These calculated values have been blurred a little, so none is exact.

The binding energy of the complex for Fermi energy at mid-gap (positive means attraction) for Mg incorporated on the Zr sublattice complexed with C incorporated on the O sublattice in m-zirconia, according to approximate hybrid DFT (HSE06), is 3.1 eV.
The approximate hybrid DFT (HSE06) functional places the binding energy of the complex for Fermi energy at mid-gap (positive means attraction) for Te incorporated on the As sublattice complexed with Sn incorporated on the In sublattice in CuAu-I ordered In0.5Ga0.5As (P-4m2, No. 115, ordered alloy) at -0.6 eV.
For the binding energy of the complex for (Sr_Hf–Y_Hf)^{+2} formed from Sr_Hf^{+2} + Y_Hf^{0} (positive means attraction) for Y incorporated on the Hf sublattice complexed with Sr incorporated on the Hf sublattice in HfO2 (hafnium oxide) (Pca21, No. 29) (remark: the host may rearrange around Sr_Hf–Y_Hf(+2); the host may rearrange around Sr_Hf(+2)), the approximate PBE0 value is about 0.3 eV.
The approximate hybrid DFT (HSE06) result for the binding energy of the complex for (La_Hf–Si_Hf)^{+2} formed from La_Hf^{0} + Si_Hf^{+2} (positive means attraction) of La on Hf's site next to Si on Hf's site in HfSiO4 (I41/amd) (remark: the host may rearrange around Si_Hf(+2)) is about 1.01 eV.
Applied to Ti on Ga's site next to a vacancy of O in beta-Ga2O3 (C2/m), approximate hybrid DFT (HSE06) gives the binding energy of the complex for (Ti_Ga–V_O)^{0} formed from Ti_Ga^{0} + V_O^{0} (positive means attraction) as about -0.80 eV.
Within approximate hybrid DFT (HSE06), the binding energy of the complex for Fermi energy at the conduction band edge (positive means attraction) for an interstitial Li atom complexed with N incorporated on the O sublattice in monoclinic hafnium oxide (P21/c, No. 14) (remark: some electrons of N_O–Li_i(-2) may be the host's own; some electrons of Li_i(-1) may be the host's own) comes to about 0.08 eV.
According to approximate DFT (r2SCAN), the binding energy of the complex for (C_O–W_Hf)^{+4} formed from C_O^{+3} + W_Hf^{+1} (positive means attraction) for W incorporated on the Hf sublattice complexed with C incorporated on the O sublattice in baddeleyite-type hafnium oxide (remark: the host may rearrange around C_O–W_Hf(+4); C_O–W_Hf can rearrange into a lower defect) equals about 0.2 eV.
Turning to a substitutional N atom complexed with a substitutional N atom in diamond cubic silicon (Fd-3m, No. 227), the approximate hybrid DFT (HSE06) binding energy of the complex for (N_Si–N_Si)^{0} formed from N_Si^{0} + N_Si^{0} (positive means attraction) amounts to 2.5 eV.
With exchange and correlation described by approximate PBE0, the binding energy of the complex for (C_O–N_O)^{-3} formed from C_O^{-2} + N_O^{-1} (positive means attraction) for C on O's site next to N on O's site in monoclinic HfO2 (P21/c) (remark: a level of C_O–N_O may be missing) is -0.84 eV.
According to approximate PBE0, the binding energy of the complex for (Ta_Hf–H_i)^{-6} formed from Ta_Hf^{-5} + H_i^{-1} (positive means attraction) for an interstitial H atom complexed with Ta incorporated on the Hf sublattice in ferroelectric orthorhombic hafnium oxide (remark: some electrons of Ta_Hf–H_i(-6) may be the host's own; Ta_Hf–H_i(-6) may not be converged; some electrons of Ta_Hf(-5) may be the host's own; Ta_Hf(-5) may not be converged) equals about -0.21 eV.
For N incorporated on the O sublattice complexed with Ag incorporated on the Zn sublattice in zincite (zinc oxide), the binding energy of the complex for Fermi energy at the conduction band edge (positive means attraction) expected from approximate hybrid DFT (HSE06) is about -0.50 eV.
For the binding energy of the complex for (Mg_B–V_B)^{-4} formed from Mg_B^{-1} + V_B^{-3} (positive means attraction) for the B vacancy complexed with Mg incorporated on the B sublattice in h-boron nitride (remark: Mg_B–v_B(-4) may not be converged; Mg_B–v_B can rearrange into a lower defect; v_B(-3) may not be converged; v_B can rearrange into a lower defect), the approximate PBE0 value is 0.23 eV.
Approximate DFT (r2SCAN) | C incorporated on the O sublattice complexed with Be incorporated on the Ga sublattice in monoclinic gallium oxide | binding energy of the complex for (Be_Ga–C_O)^{-1} formed from Be_Ga^{-1} + C_O^{0} (positive means attraction) | about -0.84 eV
Approximate DFT (r2SCAN) puts the binding energy of the complex for (C_Si–Ni_i)^{0} formed from C_Si^{0} + Ni_i^{0} (positive means attraction) for an interstitial Ni atom complexed with a substitutional C atom in diamond cubic silicon (Fd-3m, No. 227) at about 0.25 eV.
For Y incorporated on the Al sublattice complexed with Y incorporated on the Al sublattice in w-aluminum nitride, the binding energy of the complex for (Y_Al–Y_Al)^{+1} formed from Y_Al^{0} + Y_Al^{+1} (positive means attraction) expected from approximate DFT (r2SCAN) is about -0.19 eV.
The approximate DFT (r2SCAN) result for the binding energy of the complex for (Sn_Hf–V_O)^{-1} formed from Sn_Hf^{-1} + V_O^{0} (positive means attraction) of Sn on Hf's site next to a vacancy of O in monoclinic HfO2 (P21/c) is about 2.33 eV.
Property: binding energy of the complex for (N_O–Y_Hf)^{-1} formed from N_O^{0} + Y_Hf^{-1} (positive means attraction); system: Y incorporated on the Hf sublattice complexed with N incorporated on the O sublattice in HfSiO4 (hafnium silicate) (I41/amd, No. 141); approximate DFT (r2SCAN) value: -0.4 eV.
The approximate hybrid DFT (HSE06) data give the binding energy of the complex for Fermi energy at mid-gap (positive means attraction) for Mg incorporated on the Zr sublattice complexed with Ge incorporated on the Zr sublattice in monoclinic zirconia as about 0.59 eV.
